(010) Na3Ca2BiO6 surface (Fddd, No. 70); ML-r2SCAN meta-GGA; estimated surface gap 1.5 eV